These calculated values have been blurred a little, so none is exact.

For reference, the approximate HSE06 + spin-orbit coupling VBM of ZnO relative to Mg₀.₃₁₂₅Zn₀.₆₈₇₅O for the ZnO/MgₓZn₁₋ₓO (x = 0.3125) heterojunction, coherently strained to (101̄0)-oriented GaN (remark: this method failed a lab check: barrier for holes) is 0.28 eV.
The table lists the approximate HSE06 hybrid DFT Eb (neutral defects, positive if bound) for a pair made of substitutional lanthanum on the zirconium site and substitutional nitrogen on the oxygen site (La_Zr–N_O) in baddeleyite (ZrO₂) as 2.1 eV.
Approximate r2SCAN meta-GGA peak energy of the highest guest-atom jump for In migration by the vacancy mechanism in ZrN (Fm-3m, rock-salt, on Zr's site, paired with a vacancy of Zr): 1.6 eV.
If approximate PBE0 is used for a pair made of a gallium-on-zinc antisite and substitutional nitrogen on the oxygen site (Ga_Zn–N_O) in ZnGaInO₄ (P2/m, atomically ordered alloy), the resulting Eb (Ga_Zn⁺ + N_O⁻ -> (Ga_Zn-N_O)⁰, positive if bound) is about 0.94 eV.
The value we adopt for the approximate r2SCAN+rVV10 with HSE06 band edges CBM of PdS₂ relative to HfSSe of 1L-PdS₂/1L-HfSSe is about 1.19 eV.
Next is Yb3Si5 on InP(110) (remark: this method failed a lab check: a barrier's change between two contacts on one III–V crystal; this method failed a lab check: a barrier's change between two nitrides or other such compounds on Si or Ge), where approximate r2SCAN with HSE06 band edges puts the n-SBH at about 0.6 eV.
The value we adopt for the approximate HSE06 hybrid DFT metastable (0/+) level relative to the valence band maximum of a pair made of substitutional phosphorus on the silicon site and substitutional phosphorus on the silicon site (P_Si–P_Si) in sinoite (Si₂N₂O) is 2.64 eV.
Going by approximate HSE06 hybrid DFT, the VBM of Ge relative to Si for the Ge-on-Si(110) heterointerface should be 0.72 eV.
[approximate HSE06 hybrid DFT] The (0/+) level relative to the valence band maximum for a pair made of substitutional manganese on the gallium site and substitutional scandium on the gallium site (Mn_Ga–Sc_Ga) in α-GaN is about 1.14 eV.
For reference, the approximate HSE06 hybrid DFT Eb (neutral defects, positive if bound) for a pair made of a substitutional carbon impurity and a substitutional sulfur impurity (C_Ge–S_Ge) in α-Ge is 0.86 eV.
The approximate r2SCAN+rVV10 functional places the ideal work of separation (W_sep) for the hexagonal PdTe(101̄0)/hexagonal InGaO₃(112̄0) interface (remark: this method failed a lab check: work of separation) at 1.2 J/m^2.
